Output of a DFT surrogate:

[ML-r2SCAN with HSE06 band edges] Zn2SeS in P3m1, point defect Au_Zn, Δμ at the growth limit of lowest defect ΔHf (remark: further charges may be stable): formation energy ΔEf with the Fermi level at the center of the bandgap = 0.7 eV
[ML-r2SCAN] La2Y4O9 in P2/c, (0 0 1) slab, from the bulk band edges: IP = 5.2 eV
[ML-r2SCAN+rVV10] AgBa8O2 in C2/c: formation enthalpy = -1.0 eV per atom
[ML-r2SCAN] Ag5Li2F12 in P-1: me* = 12 m_0
[ML-HSE06 + SOC] InAs/Hg0.5625Zn0.4375S0.6875Se0.3125, coherently strained to (001)-oriented InP (remark: this method failed a lab check): valence band offset of InAs with respect to Hg0.5625Zn0.4375S0.6875Se0.3125 = 0.8 eV
[ML-r2SCAN+rVV10] non-crystalline Hf0.56Al0.24Si0.2O0.752N0.752 (remark: a learned potential made the glass): mass density = 7.4 g/cm³
[ML-r2SCAN+rVV10 with HSE06 band edges] baddeleyite-type HfO2(111) with a Ga(010) overlayer: Schottky barrier height for electrons = 1.7 eV
[ML-r2SCAN] Rb2AgO4N in Pmm2, (0 0 1) slab: surface formation energy = 0.2 J/m^2
[ML-HSE06] Sr2SnO4 in I4/mmm, interstitial Sr (remark: further charges may be stable): (+1/0) charge transition level above the VBM = 4.6 eV
[ML-r2SCAN] HfMnB3 in C222: plasma frequency ωp = 2.6 eV
[ML-r2SCAN with HSE06's shift] non-crystalline Si0.68B0.17Al0.09Ba0.06O1.207N0.402 (remark: a learned potential made the glass; this method failed a lab check): predicted Tauc gap = 5.6 eV
[ML-HSE06] MgCaSbH in P212121: predicted bandgap = 1.8 eV